Crystal & Space group & System & Theory & Remark & Result \\
\hline
single-layer WS2 contacted by IrTe2 & - & - & ML-r²SCAN+rVV10 with HSE06 band edges & this method failed a lab check & electron barrier height 1.10 eV \\
tetragonal Ag3TaTe4 & I-42m, no. 121 & - & ML-r²SCAN & - & CBM effective mass 0.99 m_0 \\
Au in the Cu matrix (T = 550 K) & - & - & ML-r²SCAN & - & ΔG_seg at grain boundaries -0.33 eV \\
monoclinic barium orthothiophosphate & P2_1/c, no. 14 & - & ML-r²SCAN+rVV10 & - & mh 1.28 m_0 \\
crystalline MoAg on amorphous HfO2 & - & - & ML-r²SCAN & a learned potential made the glass; this method failed a lab check & metal gate effective work function 3.98 eV \\
monoclinic barium metasilicate & C2/c, no. 15 & neutral barium vacancy defect, Ba-rich chemical potentials & ML-r²SCAN+U & - & E_form 11.62 eV \\
tetragonal Li4CuCdGe2(001) surface & P-4m2, no. 115 & - & ML-r²SCAN+rVV10 & - & work function 3.26 eV \\
Ta (111) [Im-3m] on Ag2ZnSnS4 (001) [I-42m] & - & - & ML-r²SCAN+rVV10 with HSE06 band edges & this method failed a lab check & electron barrier height 0.45 eV \\
Ca2Cd2SiGeO8 & Fd-3m & - & ML-r²SCAN, quasi-harmonic to first order & - & αV/3 at 300 K (r2SCAN) 8.5 10⁻⁶/K \\
monoclinic Cs3BiO & Cm, no. 8 & nickel interstitial & an ML model of the study of a defect (r²SCAN+rVV10, against HSE06's band edges) & further charges may be stable & defect formation energy (DFE) with EF at the center of the band gap, under defect-favoring growth conditions 1.82 eV \\
LaIr5/CdSe (0001) interface & - & - & ML-r²SCAN & - & interface energy -0.73 J/m2 \\
monoclinic LaCuS2 & P2_1/c, no. 14 & sulfur vacancy defect & ML-DD-RSH-CAM & further charges may be stable & (0/−1) acceptor level above the valence band 2.21 eV \\
AlGaAs (Al content 12.5%)/GaAsP (P content 81.25%), strained to AlAs0.9375P0.0625 (001) & - & - & ML-HSE06 + SOC & this method failed a lab check & band offset CBM(second layer) − CBM(first layer) 0.04 eV \\
amorphous Si48Ti38Y14 oxide & - & - & ML-r²SCAN & a learned potential made the glass & energy of formation -3.08 eV/atom \\
La2PtHf3 & R-3m & - & ML-r²SCAN & - & bare plasma frequency ωpl 3.45 eV \\
VAu2/Ge (111) interface & - & - & ML-r²SCAN & - & interface energy 0.61 J/m2 \\